Approximate values from a learned model for real and hypothetical materials

Calculations on P-AuBr with ML-HSE06 yield an electronic permittivity of 5.22.

With ML-HSE06, we obtain for magnesium tin oxide (MgSnO3) (R-3, rhombohedral) an electronic permittivity of 3.46.

Calculations on potassium calcium uranium telluride (K2CaUTe4) (P2/m, monoclinic) with ML-r2SCAN yield an electronic permittivity by r2SCAN of 5.77.

With ML-r2SCAN and r2SCAN+rVV10, we obtain for calcium praseodymium scandium oxide (CaPr2Sc2O7) (P-3m1, trigonal) an electronic permittivity of 4.31.

Calculations on strontium copper ruthenium oxide (Sr2Cu3RuO6) (C2/m, monoclinic) with ML-HSE06 yield an electronic permittivity of 5.05.

With ML-r2SCAN, we obtain for FrNaCa2Al2F12 (P21/m, monoclinic) an electronic permittivity by r2SCAN of 2.08.

With ML-HSE06, we obtain for Hg3La14S24 (C2) an electronic permittivity of 6.34.

Calculations on Ge24N31H (R3m) with ML-HSE06 yield an electronic permittivity of 5.29.

With ML-r2SCAN, we obtain for Rb2BaOs2O7 (Cm) an electronic permittivity by r2SCAN of 6.34.

Calculations on Sn7GeO16 (Immm) with ML-r2SCAN yield an electronic permittivity of 4.11.

With ML-HSE06, we obtain for LiB2C5N (Imm2, orthorhombic) an electronic permittivity of 6.59.

Calculations on Sr3Be4CuI16 (I41/a) with ML-r2SCAN and r2SCAN+rVV10 yield an electronic permittivity of 4.79.